| Compound | Symmetry | Case | Method | Remark | Result |
|---|---|---|---|---|---|
| Mo alloyed with Ba (T = 600 K) | - | - | ML-r2SCAN | - | intergranular segregation free energy -2.5 eV |
| amorphous Hf50Zr37Si7Y6 oxide | - | - | ML-r2SCAN | a learned potential made the glass | static dielectric constant ε0 20 |
| MgZr2Au3 | P63/mcm | - | ML-r2SCAN | - | bulk modulus K 126 GPa |
| Pb3SnS4 | P2_1/m | - | ML-r2SCAN+rVV10 | - | shear modulus 20 GPa |
| a-SiO2 with an Ir3Ba overlayer | - | - | ML-r2SCAN | a learned potential made the glass | unrelaxed interfacial separation energy per unit area 1.3 J/m² |
| a-Al2O3 with a crystalline PtTiN2 overlayer | - | - | ML-r2SCAN | a learned potential made the glass | unrelaxed interfacial separation energy per unit area 1.6 J/m² |
| Sr6Ag2NS | P2_1/c | (140) slab | ML-r2SCAN | - | γ_surf 0.5 J/m² |
| a-Al2O3 with a Ti3Mo overlayer, with 2 interfacial O atoms per nm² | - | - | ML-r2SCAN | a learned potential made the glass; this method failed a lab check | effective work function 3.8 eV |
| Ti2MnGa2 | P4/mbm | - | ML-r2SCAN | - | unscreened plasma frequency 2.9 eV |
| R-3c Ga2O3(01-12) grown on Fd-3m Ge(110), lattice match 2 | - | - | ML-r2SCAN+rVV10 with HSE06 band edges | - | valence band step from Ge to Ga2O3 -4.0 eV |
| MgAl2Te4 | I-4 | T = 300 K | ML-r2SCAN+rVV10 | - | phonon thermal conductivity of the isotopically pure crystal 5 W/mK |
| Ga2O3 | C2/m | N on O's site | an ML model of the study of a defect (r2SCAN, against HSE06's band edges) | further charges may be stable | ΔHf of the defect at EF = E_VBM + Eg/2 in its most favorable growth limit 2.0 eV |
| Ti36Si17BiN18 | P-6m2 | - | ML-r2SCAN | - | bulk modulus K 188 GPa |
| GaSb–a-InLaO3 interface | - | - | ML-r2SCAN with hybrid band edges | a learned potential made the glass; this method failed a lab check | ΔEc (barrier for electrons) 0.6 eV |
| P2_1/m Bi2In4S9(100) on an I-42d ZnSnP2(110) substrate | - | - | ML-r2SCAN+rVV10 | this method failed a lab check | work of separation W_sep 0.6 J/m² |
| As2H9N4CsO3S | P-1 | - | ML-r2SCAN and r2SCAN+rVV10 | - | static dielectric constant 5.6 |
| GeO2 (germanium dioxide) | Pbcn | Pd dopant on an O site (PdO) | ML-r2SCAN with HSE06 band edges | further charges may be stable | (0/-) charge transition level above the VBM 3.5 eV |
| RbCaRhI6 | P312 | - | ML-r2SCAN+rVV10 | - | electron effective mass m* 4 m₀ |
| Sr2GaAlSe5 | Cmc2_1 | Li dopant on a Sr site (LiSr) | ML-r2SCAN+rVV10 with HSE06 band edges | further charges may be stable | (0/-) charge transition level above the VBM 0.5 eV |
| Ca2CuReN4 | P21/m | - | ML-r2SCAN | - | electron effective mass m* 1.0 m₀ |
| SrSiLa3 | P6/mmm | - | ML-r2SCAN | - | shear modulus 17 GPa |
| Fm-3m CdF2(111) grown on R3m GeTe(11-20) | - | - | ML-r2SCAN+rVV10 with HSE06 band edges | - | valence band step from GeTe to CdF2 -4.8 eV |
| Pt3Ag2 | R-3m | neutral vacant Ag site (VAg), Ag-rich | ML-r2SCAN+rVV10 | - | E_f 1.0 eV |
| Fm-3m NbN(100) on a P4/mmm PdHg(110) substrate | - | - | ML-r2SCAN+rVV10 | this method failed a lab check | work of separation W_sep 1.6 J/m² |
| Ca2ZnO3 | Pnma | Pr dopant on a Ca site (PrCa), growth conditions most conducive to defect formation | ML-r2SCAN with HSE06 band edges | further charges may be stable | formation energy for EF in the middle of the band gap -0.3 eV |
| InAs0.4375P0.5625/Ge on GaAs(110) | - | - | ML-HSE06 + SOC | this method failed a lab check | valence band step from Ge to InAs0.4375P0.5625 -0.5 eV |
| a-Fe77Si9Y6Zr8 | - | - | ML-r2SCAN | a learned potential made the glass | density ρ 6.9 g/cm^3 |
| Rb3Ra2Bi3Mo6O26 | C2/m | - | ML-DD-r2SCANH with spin-orbit coupling | - | estimated band-gap energy 5.4 eV |
| Hf7SnO16 | C2 | - | ML-r2SCAN | - | estimated band-gap energy 4.5 eV |
| Co5GaSb2 | P63mc | (10-10) surface | ML-r2SCAN | - | WF 4.5 eV |
| melt-quenched amorphous 50.6HfO2–17.6Al2O3–31.8TiO2 (mol%) | - | - | ML-r2SCAN with HSE06's shift | a learned potential made the glass; this method failed a lab check | estimated Tauc-plot optical bandgap 4.3 eV |
| monolayer HfSe2 on Zn(0001) | - | - | ML-r2SCAN+rVV10 with HSE06 band edges | this method failed a lab check | electron barrier height 0.2 eV |